This document contains no calculations or measurements, only machine-learned estimates of what each named method would give. Some random noise has been added.

Property: work of separation after relaxation; system: the Pt(111)/corundum-structured Al2O3(11-20) junction incorporating Ti at a dose of 4.2e14 cm^-2 (remark: this method failed a lab check: a work of adhesion's change between two substrates); ML-predicted r2SCAN+rVV10 value: 2.01 J/m^2.
Note that the ML-predicted r²SCAN bulk-to-interface transfer energy (dopant energy at the best interface site minus that in the semiconductor) for HfB2 on Si(100) with interstitial Co at the interface (remark: an idealized interface) is -2.6 eV.
We consider an extra Fe atom between lattice sites at the interface of Si(110) with an overlayer of TaNi2Ga (remark: an idealized interface), for which the ML-predicted r²SCAN bulk-to-interface transfer energy (dopant energy at the best interface site minus that in the semiconductor) is -1.6 eV.
Our ML-predicted HSE06 estimate of the pair binding energy (neutral pair from neutral constituents, energy cost of separating the pair) for As on Sc's site next to Fe on Sc's site in cubic Sc2O3 (Ia-3) is 0.6 eV.
The E_b (positive means attraction) for neutral pair from neutral constituents obtained with ML-predicted HSE06 for a Ni–C defect pair (Niᵢ–C_{In}) in cubic In₂O₃ is 2.0 eV.
